A fitted model's guesses for materials that may not exist (not calculations)

ML-r2SCAN+rVV10 run on Fm-3m TiN(100) on Fm-3m SnTe(110) (remark: this method failed a lab check) finished: work of separation = 0.71 J/m²
ML-r2SCAN meta-GGA run on a-HfO2–Mo3Ni interface (remark: a learned potential made the glass) finished: unrelaxed work of separation = 2.60 J/m²
ML-r2SCAN meta-GGA run on triclinic Na4 O6 Ti1 Zr1 (P-1) finished: static dielectric constant = 17.5
ML-r2SCAN meta-GGA run on TiVLi (Cmcm) finished: predicted band gap = 0.00 eV
ML-GGA-PBEsol run on hexagonal B4 C3 Hf1 Ta2 Tc2 (10-10) (P-6m2) finished: surface energy = 3.10 J/m²
ML-r2SCAN meta-GGA run on hexagonal Al3 Ca1 Ni2 (P6/mmm), neutral Ca monovacancy, Ca-rich finished: formation energy = 3.05 eV
ML-r2SCAN meta-GGA run on cubic Cr1 Mn1 Ta1 Ti1 (110) (F-43m) finished: work function = 4.53 eV
ML-r2SCAN meta-GGA run on tetragonal Ag10 Al4 Mn2 Na1 Pd12 (I4/mmm) finished: formation energy = -0.39 eV per atom